Surrogate-model predictions

compound	theory	remark	work of separation [J/m^2]
cubic Y2C3(100) grown on cubic NdSe(100)	estimated r²SCAN+rVV10	-	1.3
trigonal CaZn2P2(10-11) grown on rhombohedral BaSnF6(11-20)	estimated r²SCAN+rVV10	-	0.43
hexagonal Be(0001) grown on cubic ThN(100)	estimated r²SCAN+rVV10	-	2.26
hexagonal NbN(10-11) grown on tetragonal CsN3(110)	estimated r²SCAN+rVV10	this method failed a lab check: work of separation	0.86